ML-DFT-r2SCAN gives a neutral O vacancy in Sr3InRu4O14 (space group C2) (O-rich) a defect formation energy of 2.21 eV.

ML-DFT-r2SCAN gives a neutral Ni vacancy in Ni5Te (space group P-62m) (Ni-rich) a defect formation energy of -0.05 eV.

ML-DFT-r2SCAN predicts that a neutral V_Br center in Cu(BrO3)2 (space group Pmn2_1) (bromine chemical potential at its upper limit) has a defect formation energy of 2.33 eV.

ML-r2SCAN+rVV10 gives a neutral V_O center in Sr6YO7 (space group R-3) (oxygen chemical potential at its upper limit) a defect formation energy of 6.95 eV.

ML-DFT-r2SCAN predicts that a neutral Nd vacancy in Nd3AsTe3 (space group P-1) (Nd-rich) has a defect formation energy of 6.23 eV.

ML-DFT-r2SCAN predicts that a neutral V_Ti center in Nb2TiNi2 (space group P4/mbm) (titanium chemical potential at its upper limit) has a defect formation energy of 2.95 eV.

ML-DFT-r2SCAN gives a neutral V_Si center in HfSi (space group Pnma) (silicon chemical potential at its upper limit) a defect formation energy of 2.83 eV.

ML-r2SCAN+U predicts that a neutral V_P center in CuMnPO4 (space group Cmcm) (phosphorus chemical potential at its upper limit) has a defect formation energy of 9.25 eV.

ML-DFT-r2SCAN predicts that a neutral V_Mg center in LiMgAlF6 (space group P321) (magnesium chemical potential at its upper limit) has a defect formation energy of 14.05 eV.

ML-DFT-r2SCAN predicts that a neutral Ga vacancy in Rh2NbGa (space group P4/mmm) (Ga-rich) has a defect formation energy of 2.65 eV.

ML-r2SCANh gives a neutral V_O center in MgHfPt3O9 (space group R-3) (oxygen chemical potential at its upper limit) a defect formation energy of 2.90 eV.

ML-DFT-r2SCAN predicts that a neutral V_Pr center in PrCo2As2 (space group I4/mmm) (praseodymium chemical potential at its upper limit) has a defect formation energy of 3.80 eV.

ML-r2SCAN+rVV10 predicts that a neutral V_Ag center in Ag2AlBSe4 (space group I-4) (silver chemical potential at its upper limit) has a defect formation energy of 0.46 eV.

ML-DFT-r2SCAN gives a neutral In vacancy in Zr5In3 (space group P63/mcm) (In-rich) a defect formation energy of 3.17 eV.

ML-r2SCAN+rVV10 predicts that a neutral V_Te center in Be3ZnTe4 (space group P-43m) (tellurium chemical potential at its upper limit) has a defect formation energy of 3.99 eV.

ML-DFT-r2SCAN predicts that a neutral V_Ga center in ScGa3N4 (space group Cm) (gallium chemical potential at its upper limit) has a defect formation energy of 7.14 eV.